Surrogate-model predictions for possibly hypothetical materials:

BiCu2IrO8 [Cmmm]; ML-r²SCAN; C12: 37 GPa
UNbBi2 [P4/nmm]; ML-r²SCAN; C12: 53 GPa